ML-r2SCAN and r2SCAN+rVV10 predicts that CaLaPTe in R3m has a static dielectric constant ε0 of 18.
ML-r2SCAN+rVV10 with HSE06 band edges gives Pm_Sn in Bi3InSn2Se8 in C2/m (remark: further charges may be stable; 4f levels left out) a charge-state transition level (+/0) referenced to the VBM of 0.6 eV.
ML-r2SCAN+rVV10 predicts that Fm-3m Xe(110) on I-42d SiO2(110), fit 2 (remark: this method failed a lab check) has a work of separation W_sep of 0.2 J/m2.
ML-r2SCAN with HSE06 band edges predicts that YIr2 on top of InP(110) (remark: this method failed a lab check) has an electron Schottky barrier of 0.2 eV.
ML-r2SCAN+rVV10 predicts that orthorhombic BeSiN2(010) deposited on tetragonal HgCdTe2(100) [zincblende (110)] (remark: this method failed a lab check) has a work of separation W_sep of 0.6 J/m2.
ML-r2SCAN gives neutral V_O in MgGaON in Pmc21 (at the O-rich extreme) a formation energy of 5.6 eV.
ML-r2SCAN+rVV10 with HSE06 band edges gives Im-3m V(100) on P-4m2 InGaP2(112) [zincblende (110)] (remark: this method failed a lab check) an electron Schottky barrier of 0.9 eV.
ML-HSE06 with spin–orbit coupling gives the interface of Ge0.96875Si0.03125 with MgSe0.125S0.875 (substrate: Zn0.9375Cd0.0625Se(001)) (remark: this method failed a lab check) a VBM of Si0.03125Ge0.96875 relative to MgS0.875Se0.125 of 2.5 eV.
ML-r2SCAN predicts that EuGaHg2 (010) in Cmcm has a workfunction of 3.6 eV.
ML-r2SCAN predicts that MgIn2ThN4 in I-42m has a bulk modulus of 127 GPa.
ML-r2SCAN+U gives CaNiF6 (01-12) in R-3m (from the bulk band edges) an ionisation energy of 9.9 eV.
ML-r2SCAN+rVV10 with HSE06 band edges predicts that As_Se in Ba3HfB2Se5S3 in P1 (remark: further charges may be stable) has a charge-state transition level (0/−) referenced to the VBM of 1.0 eV.
ML-G0W0 with spin-orbit coupling gives Sn2TeSe4 in P21 a predicted energy band gap of 1.1 eV.
ML-r2SCAN+rVV10 gives an Os(0001) coating on Al-terminated aluminium diboride-structured AlB2(0001) (remark: this method failed a lab check) a work of separation W_sep of 4.3 J/m2.
ML-r2SCAN+U and HSE06 gives KCrF4 in Cmcm an optical permittivity ε_opt of 2.2.
an ML model of the study of adsorption in HSE06 (starting from r2SCAN's structures) predicts that DyFe2PC (112) in Cmcm has an E_ads of OH (HSE06) of -1.3 eV.